As3Co2La (I4/mmm) by ML-r²SCAN+rVV10 -> shear modulus G 58 GPa
SrZrO3(010) [Pnma]/RbDyO2(10-11) [R-3m] heterojunction, coincidence cell 3 by ML-r²SCAN+rVV10 with HSE06 band edges (remark: 4f levels left out) -> valence band offset ΔE_v (positive if lower in RbDyO2) 0.35 eV
Ba7MoO20Ta4 (P3m1) by ML-DFT-r2SCAN -> r2SCAN high-frequency relative permittivity 4.27
GaPr2Se (Cmcm), neutral vacant Pr site (Va_Pr), in the praseodymium-rich limit by ML-DFT-r2SCAN -> formation energy 2.63 eV
MgSi4C4 (R-3m) by ML-DFT-r2SCAN -> optical permittivity ε_opt 7.10
(100)-oriented Ga3N4Zr surface (Pm-3m) by ML-DFT-r2SCAN -> work function 3.41 eV
Co3FeSn4 (P-6m2) by ML-DFT-r2SCAN -> K_0 106 GPa
(101)-oriented AuBiW5 surface (P-4m2) by ML-DFT-r2SCAN -> r2SCAN-calculated hydrogen adsorption energy ΔE_H -0.85 eV
Hf2IrZr (Cmcm) by ML-DFT-r2SCAN -> plasma frequency 3.27 eV
(100)-oriented H12C15NO4 surface (P4/ncc) by ML-DFT-r2SCAN -> E_vac − E_VBM 5.42 eV
C4IrK3N4O2 (P-1) by ML-DFT-r2SCAN -> electron band mass 4.9 m0
Cd2GeSiP4 (I-4) by ML-DFT-r2SCAN -> optical permittivity ε_opt 10.1